HfMo6Nb [#38] was studied in ML-r²SCAN, where its bulk/shear modulus ratio equals 2.50.

Within ML-r²SCAN, Cu3Hf4In3NbNiTa4 [#156] is found to have a bulk/shear modulus ratio of 2.17.

Within ML-r²SCAN, Ge2IrSm [#71] is found to have a bulk/shear modulus ratio of 2.11.

Within ML-r²SCAN, Al2FeSe4S6 [Cm] is found to have a bulk/shear modulus ratio of 1.74.

Within ML-r2SCAN+rVV10, Pd5Te3 [P-43m] is found to have a bulk/shear modulus ratio of 5.49.

Within ML-r²SCAN, Cr2In6N13Sr15 [#1] is found to have a bulk/shear modulus ratio of 1.71.

Within ML-r²SCAN, Bi3Y2 [#43] is found to have a bulk/shear modulus ratio of 2.32.

Ac3LaO6 [#11] was studied in ML-r²SCAN, where its bulk/shear modulus ratio equals 2.66.

InZn5 [#65] was studied in ML-r²SCAN, where its bulk/shear modulus ratio equals 5.60.

Ba3O12Ta4 [#204] was studied in ML-r²SCAN, where its bulk/shear modulus ratio equals 1.71.

Cd3Fe3Ga6Ge4Ir2 [#189] was studied in ML-r²SCAN, where its bulk/shear modulus ratio equals 2.36.

Within ML-r²SCAN, HfRh3 [Pm-3m] is found to have a bulk/shear modulus ratio of 1.93.

Within ML-r²SCAN, Pd3SnO8 [C2/m] is found to have a bulk/shear modulus ratio of 1.77.

Within ML-r²SCAN, La4Au12Sc [Im-3m] is found to have a bulk/shear modulus ratio of 5.07.

YZrMnSi2 [Cmmm] was studied in ML-r²SCAN, where its bulk/shear modulus ratio equals 1.33.

Y5AgAlBi [Fmmm] was studied in ML-r²SCAN, where its bulk/shear modulus ratio equals 2.03.

Co2Pd [#12] was studied in ML-r²SCAN, where its bulk/shear modulus ratio equals 2.68.

Within ML-r²SCAN, Al3CoInNiZr3 [#174] is found to have a bulk/shear modulus ratio of 1.69.

Within ML-r²SCAN, Al12InY4 [#229] is found to have a bulk/shear modulus ratio of 2.54.

CaSiSr [#62] was studied in ML-r²SCAN, where its bulk/shear modulus ratio equals 1.52.

Within ML-r2SCAN+rVV10, I3KMn [#14] is found to have a bulk/shear modulus ratio of 2.41.

GeO7SiYb2 [#1] was studied in ML-r²SCAN, where its bulk/shear modulus ratio equals 2.17.

NaSrGeRuO6 [P4/nmm] was studied in ML-r²SCAN, where its bulk/shear modulus ratio equals 1.63.

Within ML-r²SCAN, BaCaLaBiO6 [Pc] is found to have a bulk/shear modulus ratio of 2.11.

GaHf2Ni [#160] was studied in ML-r2SCAN+rVV10, where its bulk/shear modulus ratio equals 2.35.

Al4BiSb5 [#44] was studied in ML-r2SCAN+rVV10, where its bulk/shear modulus ratio equals 1.99.

C3ReW2 [#189] was studied in ML-r²SCAN, where its bulk/shear modulus ratio equals 1.42.

Within ML-r2SCAN+U+rVV10, Ni(AsF6)2 [P-1] is found to have a bulk/shear modulus ratio of 1.40.

TlSb3O4 [Fm-3m] was studied in ML-r²SCAN, where its bulk/shear modulus ratio equals 2.47.

Within ML-r2SCAN+rVV10, MgAgSb [F-43m] is found to have a bulk/shear modulus ratio of 3.25.

Within ML-r²SCAN, Al3Ir4Mn [#139] is found to have a bulk/shear modulus ratio of 1.83.

Y2RuGa2 [C2/m] was studied in ML-r²SCAN, where its bulk/shear modulus ratio equals 2.55.